The numbers that follow are not calculations or measurements: all are machine-learned estimates of what the specified method would give. Some random noise has been added.

Estimated binding energy E_b (neutral pair from neutral constituents, > 0 is attractive) for the platinum-sodium pair (Pt_Si–Na_i) in alpha-quartz SiO2 (P3221) (estimated HSE06): 5.8 eV.
[estimated HSE06] The binding energy (positive if bound) for neutral pair from neutral constituents for a pair made of a F interstitial and a substitutional H impurity at the O site (F_i–H_O) in rutile tin(IV) oxide (P4_2/mnm, No. 136) is about 2.5 eV.
The table lists the estimated HSE06 binding energy (neutral defects, energy released on pairing) for a bismuth-on-oxygen substitution neighboring interstitial fluorine in anatase TiO2 (I4_1/amd) as 2.80 eV.
Estimated HSE06 predicts the pairing energy (neutral pair from neutral constituents, positive if bound) for a defect pair of an Ag substitutional on In and a Na substitutional on Zn (Ag_{In}–Na_{Zn}) in IGZO (P2/m, ordered mixed crystal) to be 0.7 eV.
[estimated HSE06] The pairing energy for neutral defects (positive means attraction) for the (Ni(i) + Fe(B)) complex in cubic BN (No. 216) is 2.2 eV.
For the binding energy for neutral defects (energy released on pairing) of the vacancy-selenium pair (v_Sn–Se_O) in rutile tin dioxide, estimated HSE06 yields 7.88 eV.
As for a vacancy of Ga next to interstitial F in zinc-blende GaAs (F-43m), the Eb (positive if bound) for neutral defects with estimated HSE06 comes out at 1.6 eV.
Estimated HSE06 puts the pair binding energy for neutral pair from neutral constituents (energy cost of separating the pair) for Zn on La's site next to interstitial Na in rhombohedral LaAlO3 (R-3c) at 6.2 eV.
The estimated HSE06 functional places the binding energy (positive if they attract) (between neutral defects) for a vacancy of Zn next to Au on Zn's site in zinc-blende ZnSe (F-43m) at -0.18 eV.
In this work, the binding energy E_b (isolated defects minus complex) for neutral defects for the Cl-Te pair (Cl(i)–Te(S)) in 2H-MoS2 (P63/mmc) at the estimated HSE06 level is 0.2 eV.
The table lists the estimated HSE06 complex binding energy (neutral defects, isolated defects minus complex) for Mg_Sn–Nb_i in rutile SnO2 (P42/mnm, no. 136) as 5.5 eV.
For Ru on Sr's site next to interstitial Ti in tetragonal SrTiO3 (I4/mcm), we find the estimated HSE06 E_bind (> 0 is attractive) for neutral pair from neutral constituents to be about 4.9 eV.
For reference, the estimated HSE06 binding energy of the complex (energy released on pairing) for neutral defects for the copper–nickel complex (Cu_i–Ni_i) in bixbyite indium oxide (Ia-3) is about 0.6 eV.
For the binding energy (positive if they attract) (between neutral defects) of a complex of Cu at the Si position and an interstitial Mn atom in zinc-blende SiC, estimated HSE06 yields about 3.5 eV.
The estimated HSE06 functional places the association energy (positive means attraction) for neutral pair from neutral constituents for the complex formed by a C interstitial defect and Hf-site Mn in HfO4Zr (Pc, chemically ordered alloy) at 3.67 eV.
